formula; space group; method; static εr
YGe₄I₃O₁₂; P-1; ML-PBEsol+U; 10
Y7HoTa7Sn15Pt14Au; I-42d; ML-DFT (r2SCAN); 22
BeAl2Te4; I-4; ML-r²SCAN and r²SCAN+rVV10; 9
Sr2TiO4; P21/c; ML-hybrid DFT (HSE06); 13
ordered CdTe₀.₇₅Se₀.₂₅; P-43m; ML-r²SCAN and r²SCAN+rVV10; 11
Sb₃BrO₃F₂; P4/mmm; ML-r²SCAN and r²SCAN+rVV10; 51
Ca₃Ge₂O₇; Cmc2₁; ML-r²SCANh; 17
calcium orthogermanate; Fd-3m; ML-DFT (r2SCAN); 10
yttrium pyrogermanate; C2/c; ML-DFT (r2SCAN); 10
BaIn₂S₂Se₂; Cccm; ML-r²SCAN and r²SCAN+rVV10; 9
antifluorite lithium oxide; -; ML-DFT (r2SCAN); 7
SbAsO₃; P2₁/c; ML-r²SCAN and r²SCAN+rVV10; 9
MgBeGeO₄; Pnma; ML-DFT (r2SCAN); 7
CuUO4; Pbcn; ML-r²SCAN+U and HSE06; 15
Si3As2Se3; C2; ML-DFT (r2SCAN); 10
Bi₂Zr₅O₁₃; P-1; ML-DFT (r2SCAN); 33
Ba₃Ca₃NiO₁₀; Pm-3m; ML-r²SCAN+U, with HSE06's ε∞; 21
Li₄Y₂W₄O₁₃; R3; ML-DFT (r2SCAN); 17
Cs2Ba2OTe2; I4/mmm; ML-DFT (r2SCAN); 13
NaI·2H₂O; P-1; ML-r²SCAN and r²SCAN+rVV10; 4.9
GaGe₄As₇Se₁₆; P-1; ML-r²SCAN and HSE06; 14
lithium orthotellurate; R-3; ML-DFT (r2SCAN); 10
AlCoSeO₆; I4mm; ML-r²SCAN+U; 12
NiCoRuO4; Cmcm; ML-r²SCAN+U and HSE06; 12